Surrogate-model predictions

When sulvanite-type Cu3VSe4(110) on top of cubic GaAs(110) is calculated with ML-r2SCAN+rVV10, the work of separation is 0.79 J/m².
When tetragonal HfH2(112) on top of cubic PbS(100) is calculated with ML-r2SCAN+rVV10 (remark: this method failed a lab check: work of separation), the work of separation is 1.64 J/m².
When bcc Li(110) on top of cubic ThN(111) is calculated with ML-r2SCAN+rVV10, the work of separation is 1.74 J/m².
We ran ML-r2SCAN+rVV10 on A15 Cr3Si(100) on top of cubic CdF2(111) (remark: this method failed a lab check: work of separation) and found that its work of separation is 1.59 J/m².
When Fm-3m Pt(111) on R-3m RbLuO2(0001) is calculated with ML-r2SCAN+rVV10 (remark: this method failed a lab check: work of separation), the work of separation is 0.72 J/m².
We ran ML-r2SCAN+rVV10 on hexagonal SrAg5(11-21) on top of monoclinic Zn2V2O7(110) (remark: this method failed a lab check: work of separation) and found that its work of separation is 1.13 J/m².
We ran ML-r2SCAN+rVV10 on Cmcm AgCuS(110) on I41/a BaMoO4(001) and found that its work of separation is 0.49 J/m².
When spinel ZnCr2O4(110) on top of cubic GaSb(110) is calculated with ML-r2SCAN+rVV10, the work of separation is 1.28 J/m².
When Pnma GeS(100) on Fm-3m NaI(100) is calculated with ML-r2SCAN+rVV10, the work of separation is 0.26 J/m².
When anti-ThCr2Si2-type La2BiO2(101) on top of c-BN(100) is calculated with ML-r2SCAN+rVV10 (remark: this method failed a lab check: work of separation), the work of separation is 1.7 J/m².
When 4H SiC(0001)A on top of orthorhombic RuAs2(010) is calculated with ML-r2SCAN+rVV10, the work of separation is 3.05 J/m².
When orthorhombic Ti9Se2(010) on top of hexagonal Tc(0001) is calculated with ML-r2SCAN+rVV10, the work of separation is 3.29 J/m².